formula  symmetry  case  theory  volumetric heat capacity at constant volume [MJ/(m³ K)]
S2 Se1 Zn3  Immm  T = 300 K  ML-r2SCAN meta-GGA  2.24
Br1 Ce1 Te1  P4/nmm  T = 300 K  ML-r2SCAN meta-GGA  1.31
Cs1 Dy1 Se3 Zn1  Cmcm  T = 300 K  ML-r²SCAN+rVV10  1.35
Ca5SnTe6  C2/m  at 300 K  ML-r²SCAN+rVV10  1.25
As2 Ba3 Mg3 O14 Te1  P321  T = 300 K  ML-r2SCAN meta-GGA  2.10
Bi1 S3 Sc1  Pm  T = 300 K  ML-r2SCAN meta-GGA  1.58
Ba1 Hf1 La2 O6  R3  T = 300 K  ML-r2SCAN meta-GGA  2.07
cuprous aluminum tetrachloride (CuAlCl4)  Pna21  T = 300 K  ML-r²SCAN+rVV10  1.57